These calculated values have been blurred a little, so none is exact

approximate HSE06 predicts that Ag on Si's site next to interstitial H in silicon has a binding energy for Ag_Si(0) + H_i(+1) → Ag_Si–H_i(+1) of 0.74 eV.

approximate HSE06 predicts that an extra O atom between lattice sites adjacent to Si substituting for Al in α-Al2O3 has a fixed-charge binding energy (q = -1) of 1.36 eV.

approximate HSE06 predicts that the first-neighbour pair formed by substitutional Sr on the Hf site and one Al atom in place of a host Hf atom in monoclinic HfO2 (remark: the host may rearrange around Al_Hf–Sr_Hf(+1); a lower state of Al_Hf–Sr_Hf(+1) may be missing; the host may rearrange around Al_Hf(+1); the host may rearrange around Sr_Hf(+2)) has a pair binding energy for a Fermi level at the host's own trapped hole's level of 0.37 eV.

approximate HSE06 predicts that a single W atom replacing Hf next to the Sc_Hf substitutional defect in HfZrO4 in Pc (an ordered alloy) has a defect-pair binding energy for Sc_Hf(-1) + W_Hf(+2) → Sc_Hf–W_Hf(+1) of 0.47 eV.